Surrogate-model predictions

{"compound": "Cu (111)/LaAlO₃ (112̄0)", "method": "ML-estimated r2SCAN+rVV10", "remark": "this method failed a lab check: a work of adhesion's change between two substrates", "W_sep [J m-2]": 1}
{"compound": "I4/mmm Mn2Au(001) on Pnma BaCl2(001)", "method": "ML-estimated r2SCAN+rVV10", "remark": "this method failed a lab check: work of separation", "W_sep [J m-2]": 0.5}
{"compound": "Cu₂CdGeTe₄ (103)/RuAs₂ (010)", "method": "ML-estimated r2SCAN+rVV10", "W_sep [J m-2]": 1}
{"compound": "Ti₂InN (0001)/PdTe₂ (0001)", "method": "ML-estimated r2SCAN+rVV10", "W_sep [J m-2]": 3.1}
{"compound": "P2/c MgWO4(110) on I-42m Cu2ZnGeS4(103)", "method": "ML-estimated r2SCAN+rVV10", "W_sep [J m-2]": 0.5}
{"compound": "YGe₃ (001)/Mo (110)", "method": "ML-estimated r2SCAN+rVV10", "W_sep [J m-2]": 3.4}
{"compound": "BaMoO₃ (100)/WSi₂ (001)", "method": "ML-estimated r2SCAN+rVV10", "W_sep [J m-2]": 2.2}
{"compound": "Ti(0001) on Ta2O5(100) (B-type pentoxide structure)", "method": "ML-estimated r2SCAN+rVV10", "remark": "this method failed a lab check: a work of adhesion's change between two substrates", "W_sep [J m-2]": 3.4}
{"compound": "Hf (101̄0)/ZnO (101̄0)", "method": "ML-estimated r2SCAN+rVV10", "remark": "this method failed a lab check: work of separation", "W_sep [J m-2]": 3.8}
{"compound": "ScGe (010)/Cu₂SnS₃ (010)", "method": "ML-estimated r2SCAN+rVV10", "remark": "this method failed a lab check: work of separation", "W_sep [J m-2]": 1.7}
{"compound": "Mo₅Si₃ (101)/Ni (110)", "method": "ML-estimated r2SCAN+rVV10", "W_sep [J m-2]": 4.5}
{"compound": "Sr₂Ru₃O₁₀ (101̄)/VRh₃ (100)", "method": "ML-estimated r2SCAN+rVV10", "W_sep [J m-2]": 4.2}
{"compound": "Cd(0001) on BeAl2O4(101) (olivine structure)", "method": "ML-estimated r2SCAN+rVV10", "remark": "this method failed a lab check: a work of adhesion's change between two substrates", "W_sep [J m-2]": 0.7}
{"compound": "Hf₅Al₃N (101̄0)/ZnSnP₂ (110)", "method": "ML-estimated r2SCAN+rVV10", "remark": "this method failed a lab check: work of separation", "W_sep [J m-2]": 2.3}
{"compound": "Xe (100)/MnO (100)", "method": "ML-estimated r2SCAN+rVV10", "W_sep [J m-2]": 0.3}
{"compound": "Ti (101̄1)/Bi₂Te₃ (0001)", "method": "ML-estimated r2SCAN+rVV10", "remark": "this method failed a lab check: work of separation", "W_sep [J m-2]": 2.3}